Estimates for ideal, clean interfaces

crystal; method; remark; W_sep [J m⁻²]
Pd3Sn(111) on a MgTi2O5(001) substrate; surrogate r2SCAN+rVV10; this method failed a lab check: work of separation; 0.9
TiB2(0001) on a CuAl(10-1) substrate; surrogate r2SCAN+rVV10; -; 4
C2/m Nb2Se(001) on Fm-3m TiC(100); surrogate r2SCAN+rVV10; -; 1.3
LiGa(111) on a HfRu(100) substrate; surrogate r2SCAN+rVV10; -; 3.1
Ta4N5(100) on a NiAs(10-11) substrate; surrogate r2SCAN+rVV10; -; 2.3
CuSe2(010) on a Ba3W2O9(01-12) substrate; surrogate r2SCAN+rVV10; this method failed a lab check: work of separation; 0.3
PrHg(111) on a NbSe2(0001) substrate; surrogate r2SCAN+rVV10; -; 1.8
TaB2(10-11) on a Sc3InN(100) substrate; surrogate r2SCAN+rVV10; -; 3.1
Hf(0001) on a Cu2CdSiSe4(010) substrate; surrogate r2SCAN+rVV10; this method failed a lab check: work of separation; 2.4
P4/mmm MnIr(101) on P63/mmc MoTe2(0001); surrogate r2SCAN+rVV10; this method failed a lab check: work of separation; 1.2
I4/mcm Cr5B3(001) on Im-3m Nb(100); surrogate r2SCAN+rVV10; -; 4.9
Sr2NBr(0001) on an AgCuS(001) substrate; surrogate r2SCAN+rVV10; -; 1
WS2(0001) on a MnO2(110) substrate; surrogate r2SCAN+rVV10; -; 0.4
Zn(0001) on C(001) (diamond structure); surrogate r2SCAN+rVV10; this method failed its lab check; 1.6
AlAs(100) on a Ba2SnO4(001) substrate; surrogate r2SCAN+rVV10; -; 1.4
Ti3O(10-11) on a TaNi3(001) substrate; surrogate r2SCAN+rVV10; -; 4.2